* Pb(001) bonded to rutile-type TiO2(100): ML-r2SCAN+rVV10 (remark: this method failed a lab check) work of separation 0.41 J/m²
* Cd(0001) bonded to LiF(001): ML-r2SCAN+rVV10 (remark: this method failed a lab check) work of separation 0.29 J/m²
* Re(0001) bonded to α-cristobalite-type SiO2(001): ML-r2SCAN+rVV10 (remark: this method failed a lab check) work of separation 2.30 J/m²
* Re(0001) bonded to Al-terminated Ti2AlN(0001): ML-r2SCAN+rVV10 (remark: this method failed a lab check) work of separation 4.34 J/m²
* Sc(0001) bonded to VB(101): ML-r2SCAN+rVV10 (remark: this method failed a lab check) work of separation 4.02 J/m²
* Zr(0001) bonded to ScPO4(100): ML-r2SCAN+rVV10 (remark: this method failed a lab check) work of separation 1.42 J/m²
* Tl(0001) on Ru-ended RuSi(111) (caesium chloride structure): ML-r2SCAN+rVV10 (remark: this method failed a lab check) work of separation 1.64 J/m²
* Pd(111) bonded to TaN-terminated Ta2N(11−21): ML-r2SCAN+rVV10 (remark: this method failed a lab check) work of separation 4.59 J/m²
* CuZn(110) bonded to Hf-terminated SrHfO3(010): ML-r2SCAN+rVV10 (remark: this method failed a lab check) work of separation 1.03 J/m²
* Co(0001) on V-ended VB2(0001) (aluminium diboride structure): ML-r2SCAN+rVV10 (remark: this method failed a lab check) work of separation 5.30 J/m²
* In(101) on MoN-ended MoN(11−20) (δ-MoN structure): ML-r2SCAN+rVV10 (remark: this method failed a lab check) work of separation 2.08 J/m²
* Cu(111) bonded to TiSi-terminated Ti5Si3(10−11): ML-r2SCAN+rVV10 (remark: this method failed a lab check) work of separation 3.13 J/m²
* Re(0001) bonded to Sr-terminated SrZrO3(010): ML-r2SCAN+rVV10 (remark: this method failed a lab check) work of separation 1.07 J/m²
* CuAu(101) on ZrC(001) (rock salt structure): ML-r2SCAN+rVV10 (remark: this method failed a lab check) work of separation 2.21 J/m²
* Ni(111) bonded to corundum-type Ga2O3(0001): ML-r2SCAN+rVV10 (remark: this method failed a lab check) work of separation 1.48 J/m²
* Ru(0001) bonded to Pd-terminated PdCoO2(0001): ML-r2SCAN+rVV10 (remark: this method failed a lab check) work of separation 5.15 J/m²
* Ni(111) on Sc-ended ScB2(0001) (aluminium diboride structure): ML-r2SCAN+rVV10 (remark: this method failed a lab check) work of separation 4.42 J/m²
* Zn(0001) bonded to NbC(110): ML-r2SCAN+rVV10 (remark: this method failed a lab check) work of separation 2.68 J/m²
* Ru(0001) bonded to Li2SiO3(100): ML-r2SCAN+rVV10 (remark: this method failed a lab check) work of separation 0.61 J/m²
* Ag(001) bonded to RhSi(110): ML-r2SCAN+rVV10 (remark: this method failed a lab check) work of separation 2.14 J/m²
* TiAl(101) on Si3N4(10−10) (α-silicon nitride structure): ML-r2SCAN+rVV10 (remark: this method failed a lab check) work of separation 3.02 J/m²
* Pb(111) bonded to Sr-terminated SrMoO3(001): ML-r2SCAN+rVV10 (remark: this method failed a lab check) work of separation 0.77 J/m²
* W(110) bonded to Ta-terminated TaB2(0001): ML-r2SCAN+rVV10 (remark: this method failed a lab check) work of separation 6.21 J/m²
* Ta(110) bonded to Al-terminated Nb2AlC(0001): ML-r2SCAN+rVV10 (remark: this method failed a lab check) work of separation 4.31 J/m²